About these data: all values are estimated by a machine-learned model of the named method and are neither calculated nor measured. Some random noise has been added.

With exchange and correlation described by ML-r2SCAN+rVV10, the work of separation after relaxation for the Sb(0001)-on-TaN-ended Ta2N(-12-11) (ε-Fe2N structure) interface carrying Mg at a coverage of 0.43 ML (remark: this method has passed no lab check, and failed one on pairs that react) is 1.5 J/m².
Note on Pd(111) on BaO-ended cubic perovskite-type BaSnO3(001) with P at 9.8 atoms per nm² trapped beneath the film (remark: not checked against measurements): relaxed interfacial work of separation with ML-r2SCAN is 0.7 J/m2.
If ML-r2SCAN+rVV10 is used for an interface holding S at 7.9 atoms per nm² between Ru(0001) and CuAl2-type Ni2B(101) (remark: this method has passed no lab check, and failed one on pairs that react), the resulting work of separation (relaxed separated slabs minus the joined interface, per unit area, with the impurity on its preferred side) is about 1.70 J/m2.
[ML-r2SCAN] The relaxed work of separation (cost per unit area of detaching the film, with the impurity on the more favourable face) for the interface between Cu(001) and N-ended tungsten carbide-type TaN(0001) containing B at 0.38 monolayer coverage (remark: not checked against measurements) is 1.15 J/m2.
Evaluating the relaxed interfacial work of separation for α-MoB-type MoB(112) coated with TiN(001), with 0.56 ML of Mg at the boundary (remark: this method has passed no lab check, and failed one on pairs that react) with ML-r2SCAN+rVV10 gives about 1.6 J/m².
The ML-r2SCAN+rVV10 value of the impurity-modified work of separation for Bi(0001)/Fe2P-type Pd2Si(0001) with S at 10.4 atoms per nm² between film and substrate (remark: this method has passed no lab check, and failed one on pairs that react) is 0.50 J/m².
We report the ML-r2SCAN+rVV10 interfacial work of separation (both surfaces relaxed, impurity retained by the one that binds it more strongly) for Zr-ended aluminium diboride-type ZrB2(0001) covered first with 6.7e14 Cl atoms per square centimetre and then with Ce(001) (remark: this method has passed no lab check, and failed one on pairs that react) as about 1.25 J/m2.
ML-r2SCAN predicts the relaxed separation work for Sb(0001)/Ta2O5(100) (B-type pentoxide structure) with Ti impurities at 5.6e14 cm⁻² between film and substrate (remark: not checked against measurements) to be about 0.61 J/m².
For Zr-ended Zr2SnC(0001) (211 MAX structure) covered first with 1.0e15 Cl atoms per square centimetre and then with Pb(111) (remark: this method has passed no lab check, and failed one on pairs that react), the relaxed film-substrate work of separation at the ML-r2SCAN+rVV10 level of theory is 0.3 J/m².
Method: ML-r2SCAN+rVV10; property: work of separation (relaxed separated slabs minus the joined interface, per unit area, with the impurity on its preferred side); structure: the interface between Ag(111) and Ta-ended TaB2(0001) (aluminium diboride structure) containing B at a dose of 1.0e15 cm^-2 (remark: this method has passed no lab check, and failed one on pairs that react); value: 3.2 J/m2.
For the interface between Sr(111) and W-ended WC(0001) (tungsten carbide structure) containing N at a dose of 1.0e15 cm^-2 (remark: this method has passed no lab check, and failed one on pairs that react), ML-r2SCAN+rVV10 gives the relaxed adhesion energy (work per area to split the interface, minimized over which surface keeps the impurity) as about 2.9 J/m².
Result for the Ir(111)-on-rhombohedral MoB2-type MoB2(10-14) interface carrying 8.6 atoms of H per square nanometre (remark: this method has passed no lab check, and failed one on pairs that react), ML-r2SCAN+rVV10 level, interfacial work of separation (both surfaces relaxed, impurity retained by the one that binds it more strongly): about 2.44 J/m2.
Property: relaxed separation energy per unit area; system: the CuPd(110)/α-cristobalite-type SiO2(111) interface with 1.9 Si atoms per square nanometre (remark: this method failed a lab check: a work of adhesion's change between two substrates); ML-r2SCAN+rVV10 value: 0.8 J/m2.
We report the ML-r2SCAN+rVV10 interfacial work of separation (both surfaces relaxed, impurity retained by the one that binds it more strongly) for Ag(001)/Si-ended A15-type V3Si(111) with P at a dose of 7.9e14 cm^-2 between film and substrate (remark: this method has passed no lab check, and failed one on pairs that react) as about 0.9 J/m².
